Estimates for ideal, clean interfaces

Na(111) on YB₆(110) by estimated r2SCAN+rVV10 → separation work 1.81 J/m^2
Pm-3m YbPd(110) on Fm-3m GeTe(110) by estimated r2SCAN+rVV10 (remark: this method failed a lab check: work of separation) → separation work 1.83 J/m^2
Mo(110) on TaB(111) (CrB structure) by estimated r2SCAN+rVV10 (remark: this method has passed no lab check, and failed one on pairs that react) → ideal work of separation (W_sep) 5.08 J/m^2
HfSe₂(0001) on RbAlF₄(100) by estimated r2SCAN+rVV10 → separation work 0.21 J/m^2
ZrGe(001) on Bi(0001) by estimated r2SCAN+rVV10 → separation work 0.89 J/m^2
Pm-3m CoGa(110) on Fd-3m C(110) by estimated r2SCAN+rVV10 (remark: this method failed a lab check: work of separation) → separation work 3.9 J/m^2
Nb₃Ge(111) on Pd(111) by estimated r2SCAN+rVV10 → separation work 4.47 J/m^2
VB(010) on CoAl(110) by estimated r2SCAN+rVV10 → separation work 4.62 J/m^2
GdAlO₃(001) on RbLuO₂(10-14) by estimated r2SCAN+rVV10 → separation work 1.08 J/m^2
R-3m SrCN2(11-20) on Pmc21 ScAlN2(110) [wurtzite (10-10)] by estimated r2SCAN+rVV10 → separation work 1.33 J/m^2
P63/mmc Ti(10-11) on Pm-3n Mo3Ge(111) by estimated r2SCAN+rVV10 → separation work 4.9 J/m^2
Pm-3m ZrIr3(100) on R-3c Zr3O(10-11) by estimated r2SCAN+rVV10 → separation work 5.33 J/m^2
Li₂PdO₂(001) on ZnIn₂Se₄(100) by estimated r2SCAN+rVV10 → separation work 0.28 J/m^2
Ta(110) on LaTaO₄(001) by estimated r2SCAN+rVV10 (remark: this method failed a lab check: work of separation) → separation work 1.5 J/m^2
Fe(110) on Bi2O3(−101) (bismite structure) by estimated r2SCAN+rVV10 (remark: this method failed a lab check: a work of adhesion's change between two substrates) → ideal work of separation (W_sep) 1.72 J/m^2
Hf₃Ge(110) on rhombohedral Ga₂O₃(01-12) by estimated r2SCAN+rVV10 (remark: this method failed a lab check: work of separation) → separation work 3.98 J/m^2
Hf₃Si₂(110) on NbAs(001) by estimated r2SCAN+rVV10 → separation work 4.72 J/m^2
PrMg₂(110) on hexagonal MoTe₂(0001) by estimated r2SCAN+rVV10 (remark: this method failed a lab check: work of separation) → separation work 1.12 J/m^2
Ba₂PbO₄(110) on BaAu₂P₄(001) by estimated r2SCAN+rVV10 → separation work 1.48 J/m^2
Ta₅B₆(010) on Ti₅Si₄(001) by estimated r2SCAN+rVV10 → separation work 4.58 J/m^2
Mo(110)–WB(112) interface by estimated r2SCAN+rVV10 (remark: this method has passed no lab check, and failed one on pairs that react) → ideal work of separation (W_sep) 5.01 J/m^2
TiRu(110) on NiSb(10-10) by estimated r2SCAN+rVV10 → separation work 2.56 J/m^2
4H SiC(0001)B on Cmcm KCuO2(110) by estimated r2SCAN+rVV10 → separation work 1.69 J/m^2
Mo₃B₂(110) on Ir(111) by estimated r2SCAN+rVV10 → separation work 5.79 J/m^2